Surrogate-model predictions

| Crystal | Method | Remark | Result |
|---|---|---|---|
| XeF4(10-2) covered by TiCoSb(110) | ML-estimated r²SCAN+rVV10 | - | work of interfacial separation 4.01 J/m2 |
| PtF4(100) covered by tetragonal MoO2(100) | ML-estimated r²SCAN+rVV10 | this method failed a lab check: work of separation | work of interfacial separation 2.03 J/m2 |
| Te3SeO8(001) covered by CuS(0001) | ML-estimated r²SCAN+rVV10 | this method failed a lab check: work of separation | work of interfacial separation 0.49 J/m2 |
| LiF(100) covered by CsF(100) | ML-estimated r²SCAN+rVV10 | - | work of interfacial separation 0.28 J/m2 |
| Pm-3n V3Sn(100) on P42/mnm MnF2(100) | ML-estimated r²SCAN+rVV10 | this method failed a lab check: work of separation | work of interfacial separation 1.85 J/m2 |
| I4/mmm NbGa3(001) on Cmcm HfSi2(010) | ML-estimated r²SCAN+rVV10 | - | work of interfacial separation 4.22 J/m2 |
| Mo-terminated MoB2(0001) with a Li(110) overlayer | ML-estimated r²SCAN+rVV10 | this method has passed no lab check, and failed one on pairs that react | work of separation (WoS) 2.08 J/m2 |
| CoB(001) covered by PtCoO2(11-20) | ML-estimated r²SCAN+rVV10 | - | work of interfacial separation 2.84 J/m2 |
| Si(110) covered by ZrB2(10-11) | ML-estimated r²SCAN+rVV10 | this method failed a lab check: work of separation | work of interfacial separation 2.8 J/m2 |
| MgH2(101) covered by MgB2(10-10) | ML-estimated r²SCAN+rVV10 | this method failed a lab check: work of separation | work of interfacial separation 3.06 J/m2 |
| LaH2(110) covered by Fe3Al(100) | ML-estimated r²SCAN+rVV10 | - | work of interfacial separation 1.84 J/m2 |
| Fm-3m DyH2(111) on I-42m Cu2CdSiTe4(103) | ML-estimated r²SCAN+rVV10 | this method failed a lab check: work of separation | work of interfacial separation 1.19 J/m2 |
| NbO(110) with an Au(001) overlayer | ML-estimated r²SCAN+rVV10 | this method has passed no lab check, and failed one on pairs that react | work of separation (WoS) 2.6 J/m2 |
| Ti3AlC2(0001) covered by Hf2S(0001) | ML-estimated r²SCAN+rVV10 | - | work of interfacial separation 3.64 J/m2 |
| P63/mmc Ti2AlC(0001) on P63/mmc Zr2InN(0001) | ML-estimated r²SCAN+rVV10 | - | work of interfacial separation 3.85 J/m2 |
| Im-3m K(111) on R-3m KLaO2(0001) | ML-estimated r²SCAN+rVV10 | this method failed a lab check: work of separation | work of interfacial separation 0.38 J/m2 |
| P63/mmc V2GaC(10-10) on Pnma TiB(001) | ML-estimated r²SCAN+rVV10 | - | work of interfacial separation 3.61 J/m2 |
| SiC(111)B [F-43m] covered by RbDyO2(0001) | ML-estimated r²SCAN+rVV10 | - | work of interfacial separation 0.68 J/m2 |
| SiB3(100) covered by AlB2(10-12) | ML-estimated r²SCAN+rVV10 | this method failed a lab check: work of separation | work of interfacial separation 3.03 J/m2 |
| Ag(111) covered by MgPd(110) | ML-estimated r²SCAN+rVV10 | - | work of interfacial separation 2.33 J/m2 |
| cubic CuI(110) covered by TiSi2(001) [Fddd] | ML-estimated r²SCAN+rVV10 | this method failed a lab check: work of separation | work of interfacial separation 1.27 J/m2 |
| I41/amd Mo2N(101) on Cmce Ga(100) | ML-estimated r²SCAN+rVV10 | - | work of interfacial separation 3.69 J/m2 |
| LaSn3(111) covered by Tc(0001) | ML-estimated r²SCAN+rVV10 | - | work of interfacial separation 2.84 J/m2 |
| Ta-terminated tungsten carbide-type TaN(0001) with an Al(001) overlayer | ML-estimated r²SCAN+rVV10 | this method has passed no lab check, and failed one on pairs that react | work of separation (WoS) 4.51 J/m2 |
| VRh3(110) covered by Pd3Te2(021) | ML-estimated r²SCAN+rVV10 | - | work of interfacial separation 3.46 J/m2 |
| Nb5Se4(100) covered by Rh(111) | ML-estimated r²SCAN+rVV10 | - | work of interfacial separation 2.04 J/m2 |
| YRh2(100) covered by ScGe2(010) | ML-estimated r²SCAN+rVV10 | - | work of interfacial separation 3.71 J/m2 |
| Ni3P(100) covered by Cu(111) | ML-estimated r²SCAN+rVV10 | - | work of interfacial separation 3.15 J/m2 |
| V2O5(001) covered by CoSi(111) | ML-estimated r²SCAN+rVV10 | this method failed a lab check: work of separation | work of interfacial separation 1.71 J/m2 |
| CoSn2(110) covered by ZrRu(111) | ML-estimated r²SCAN+rVV10 | - | work of interfacial separation 3.54 J/m2 |
| WO3(001) covered by SrMnO3(100) | ML-estimated r²SCAN+rVV10 | - | work of interfacial separation 1 J/m2 |
| Ibam SiSe2(010) on Pmn21 AgCu2PS4(010) | ML-estimated r²SCAN+rVV10 | - | work of interfacial separation 0.24 J/m2 |